Surrogate-model predictions

| Formula | Symmetry | System | Functional | Remark | Result |
|---|---|---|---|---|---|
| 4H-CSi | P63mc, no. 186 | Pt_C-P_Si associate | surrogate HSE06 | - | complex binding energy (isolated defects minus complex) for neutral pair from neutral constituents 2.3 eV |
| α-Al2O3 | R-3c | C on Al's site next to interstitial Co | estimated HSE06 | shallow levels aren't counted | ε(2+/3+) − Ev 2.49 eV |
| ZrO2 | P21/c | B migration by the vacancy mechanism, monoclinic, on Zr's site, paired with a vacancy of Zr, charge -5 | ML-estimated r2SCAN | - | migration barrier 2.3 eV |
| ferroelectric orthorhombic HfO2 | - | Li_i-Fe_i associate | surrogate HSE06 | - | complex binding energy (isolated defects minus complex) for (Fe_i–Li_i)^{-} from Fe_i^{2-} + Li_i^{+} 0.8 eV |
| 2H-MoS2 | - | V_Mo-Zr_Mo associate | ML-HSE06 | shallow levels aren't counted | ε(2-/-) − Ev 0.32 eV |
| wurtzite GaN | - | Zn_Ga-Cl_N associate | ML-HSE06 | - | complex binding energy (isolated defects minus complex) for neutral pair from neutral constituents 4.11 eV |
| quartz (O2Si) | P3221, no. 154 | Li_i-Sr_Si associate | ML-estimated HSE06 | - | complex binding energy (isolated defects minus complex) for EF at the CBM 0.83 eV |
| wurtzite AlN | - | Te_N-Nb_Al associate | ML-predicted HSE06 | shallow levels aren't counted | ε(0/+) − Ev 4.57 eV |